Rough figures, taken from calculations and perturbed at random.

For a system consisting of Si on Ga's site next to interstitial F in wurtzite GaN (P63mc) (remark: F_i can rearrange into a lower defect), the approximate hybrid DFT (HSE06) complex binding energy (neutral defects, positive = bound) is about 2.5 eV.
In approximate DFT (r2SCAN), the energy change on moving the impurity from the main interface site to the As site in the second atomic layer of Al0.5Ga0.5As associated with Se_As at the Al0.5Ga0.5As/GaAs(001) interface (1.56×10¹⁴ per cm²) is 0.03 eV.
Approximate PBE0 puts the complex binding energy ((As_Si–Ga_Si)^+1 from As_Si^+1 + Ga_Si^0, positive = bound) for the arsenic–gallium complex (As_Si–Ga_Si) in low quartz (SiO2) at 0.47 eV.
The entry for the Cu interstitial at the interface between Si0.75Ge0.25 and the Si(110) substrate (1.19×10¹⁴ per cm²) (remark: the alloy is an ordered stand-in) records the approximate DFT (r2SCAN) E(interstitial in Si0.75Ge0.25 bulk) − E(main interface site) as about 0.09 eV.
Approximate DFT (r2SCAN) predicts the interface segregation energy with respect to a bulk-like site in Si0.75Ge0.25 for the F interstitial at the interface between Si0.75Ge0.25 and the Si(001) substrate (0.84×10¹⁴ per cm²) (remark: the alloy is an ordered stand-in) to be 0.05 eV.
Going by approximate hybrid DFT (HSE06), the complex binding energy (n-type limit, EF = Ec, positive = bound) for the vacancy–hydrogen complex (V_Al–H_i) in AlAs (remark: v_Al–H_i can rearrange into a lower defect; v_Al can rearrange into a lower defect) should be about 0.1 eV.
Density functional theory with approximate DFT (r2SCAN) puts the Em along [0 0 1] for migration of the gold interstitial in Si3N4 (No. 176, β-phase, -1 charge state) at about 0.0 eV.
With the approximate hybrid DFT (HSE06) functional, the complex binding energy ((Be_Si–Sc_Si)^0 from Be_Si^0 + Sc_Si^0, positive = bound) for the beryllium–scandium complex (Be_Si–Sc_Si) in 4H-SiC (remark: Be_Si–Sc_Si can rearrange into a lower defect) works out to 1.27 eV.
Going by approximate r2SCAN+rVV10 with HSE06 band edges, the Ec(ZnPS3) - Ec(PtSSe) for ZnPS3 on PtSSe should be 0.53 eV.
As for the zinc–vacancy complex (Zn_Al–V_Al) in AlN (remark: Zn_Al–v_Al(+1) can rearrange into a lower defect; Zn_Al–v_Al can rearrange into a lower defect), the (+1/0) defect level above the top of the valence band with approximate PBE0 comes out at 0.8 eV.
The short answer is that the approximate hybrid DFT (HSE06) migration energy in the (0 0 1) plane for Ti migration by the vacancy mechanism in ZnO (P63mc, wurtzite, on Zn's site, paired with a vacancy of Zn, charge 0) is about 1.0 eV.
For reference, the approximate hybrid DFT (HSE06) interface segregation energy with respect to a bulk-like site in In0.5Ga0.5As for Te_As at the In0.5Al0.5As/In0.5Ga0.5As(001) interface (1.44×10¹⁴ per cm²) is about 0.03 eV.
The approximate DFT (r2SCAN) data give the relative energy of the most stable configuration found at 3.75 Å separation (q = +1, closest pair set to zero) for the gallium–vacancy complex (Ga_Zr–V_O) in m-ZrO2 as 0.8 eV.
Entry for O_i at the Si/Si0.75Ge0.25(001) heterointerface (1.66×10¹⁴ per cm²) (remark: the alloy is an ordered stand-in; a nearly equal site gives another shift): approximate hybrid DFT (HSE06) change in the band offsets of Si relative to Si0.75Ge0.25 = -0.1 eV.
With approximate HSE06+SOC, the Ec(In0.25Al0.75As0.3125Sb0.6875) - Ec(Al0.3125Ga0.6875Sb) for the Ga0.6875Al0.3125Sb/In0.25Al0.75As0.3125Sb0.6875 heterojunction grown on GaSb(001) is about -0.02 eV.
According to approximate DFT (r2SCAN), the Em (3D) for vacancy-assisted diffusion of substitutional rhenium on niobium sites in Nb equals 1.7 eV.
